## CaSn0.25Zr0.75O3/PbHfO3 heterostructure grown on SrZrO3(001)
an ML model of a dielectric-dependent hybrid with spin–orbit coupling results
remark: this method failed a lab check
electron barrier from CaZr0.75Sn0.25O3 into PbHfO3: -1.53 eV

## Ca0.5Sr0.5SnO3/Ba0.5Sr0.5Sn0.25Ti0.75O3 heterostructure grown on PbSnO3(001)
an ML model of a dielectric-dependent hybrid with spin–orbit coupling results
remark: this method failed a lab check
electron barrier from Sr0.5Ca0.5SnO3 into Ba0.5Sr0.5Sn0.25Ti0.75O3: -0.14 eV